Rough figures, taken from calculations and perturbed at random

{"formula": "silicon", "case": "C on Si's site next to interstitial F", "xc": "approximate HSE06", "equilibrium binding energy at the valence band's top [eV]": 0.3}
{"formula": "monoclinic HfO2", "sg": "P21/c", "case": "F occupying one O site and an extra H atom between lattice sites on neighbouring sites", "xc": "approximate HSE06", "charge-conserving binding energy for F_O(+1) + H_i(-1) → F_O–H_i(0) [eV]": 0.47}
{"formula": "wurtzite GaN", "sg": "P63mc", "case": "one Si atom in place of a host Ga atom and Mg on the Ga sublattice side by side", "xc": "approximate HSE06", "binding energy (attraction positive) for Mg_Ga(-1) + Si_Ga(+1) → Mg_Ga–Si_Ga(0) [eV]": 0.54}